Surrogate-model predictions

Calculations on HfSi(001) [Pnma]/Hf3Si2(110) [P4/mbm] with ML-predicted r²SCAN+rVV10 yield a work of separation of 3.5 J/m².